ML-r²SCAN+rVV10 predicts that Li2InAlTe4 (I-4) (at 300 K) has a four phonon percent of heat carrying phonons scattering of 16.9.